Properties predicted by machine learning (not first-principles results).

[an ML model of the study of adsorption in HSE06+D4 (starting from r2SCAN's structures)] Cu3Pt3Si4(001) surface [P4/mmm]: adsorption energy E_ads of CO calculated using HSE06 with the D4 dispersion correction = -0.72 eV
[ML-r²SCAN] AuGa2 deposited on CdZnTe2(110): interfacial energy γ = 0.57 J/m2
[ML-r²SCAN] amorphous Fe64Co24Ta12 (remark: a learned potential made the glass; the modulus is about 15% above a fully relaxed glass's): Young's modulus E = 158 GPa
[ML-r²SCAN] PbTl on amorphous Al2O3 (remark: a learned potential made the glass; this method failed a lab check): Φ_m,eff = 3.90 eV
[ML-r²SCAN] As2NbRhRuTi [F-43m] (remark: without LO-TO splitting): highest phonon wavenumber at q = 0 (without LO–TO splitting) = 279 cm^-1
[an ML model of the study of a defect (r2SCAN, against HSE06's band edges)] ordered In0.5Ga1.5O3 [P-1], interstitial Be (remark: further charges may be stable): formation energy of the defect with the Fermi level at mid-gap, under growth conditions that favour it = -0.46 eV
[ML-r2SCAN with HSE06 band edges] monoclinic Ba2BiO6Ta, Bi-on-Ba antisite defect, in the growth that favours it most (remark: further charges may be stable): formation energy ΔE_f with the Fermi level at the center of the bandgap = 0.80 eV
[ML-HSEsol] sodium yttrium silver selenide (Na2Y3AgSe6) [C2/m]: estimated energy band gap = 2.36 eV
[ML-r2SCAN+rVV10] I-42d CuPN2(101) covered by P2_1/c MoO2(100) (remark: this method failed a lab check): ideal work of separation (W_sep) = 1.70 J/m2
[ML-r2SCAN+rVV10 with HSE06 band edges] potassium cadmium antimonide (KCdSb) [P4/nmm], interstitial Mg, in the growth that favours it most (remark: further charges may be stable): formation energy ΔE_f with the Fermi level at the center of the bandgap = 1.58 eV
[ML-r²SCAN] BVO [P2_1/c] (remark: without LO-TO splitting): highest phonon wavenumber at q = 0 (without LO–TO splitting) = 912 cm^-1
[ML-HSE06] AuNa6P3S12(12-1) surface [C2], from the bulk band edges: ionization energy = 6.08 eV
[ML-r²SCAN] Ag2BiSbSe4(011) surface [Imma]: ionization energy = 4.72 eV
[ML-r²SCAN] B4CuLu2O10 [P2_1/c], at 300 K: lattice thermal conductivity κ_l in the absence of isotopic disorder = 7.9 W/(m·K)
[ML-r2SCAN+rVV10 with HSE06 band edges] Pm-3m HoHg(100) on P-3m1 CaMg2Bi2(0001) (remark: this method failed a lab check; 4f levels left out): Schottky barrier to the conduction band = 0.24 eV
[ML-r²SCAN] Zn3Mg2Te5 [C2], (011) surface: ionization energy = 5.72 eV